Calculated results with some random noise added

{"compound": "silicon (Si)", "system": "chromium–gold defect pair (Cr_i–Au_Si)", "method": "approximate HSE06", "binding energy (positive if they attract) (Au_Si(0) + Cr_i(+1) → Au_Si–Cr_i(+1)) [eV]": 1.13}
{"compound": "4H-silicon carbide", "system": "bismuth–vacancy pair moving on the silicon sublattice, charge state +1, unpaired electrons: 2", "method": "approximate HSE06", "migration barrier (within the (0 0 1) plane) [eV]": 6.72}